Task: estimate the ML-r2SCAN+rVV10 result for a neutral O monovacancy in Sr3Bi8CdO24 (space group P-31m, #162) (oxygen chemical potential at its upper limit).
Answer: energy of formation 1.13 eV

Task: estimate the ML-r2SCAN meta-GGA result for a neutral Mn monovacancy in MnCoGe (space group P-3m1, #164) (manganese chemical potential at its upper limit).
Answer: energy of formation 0.36 eV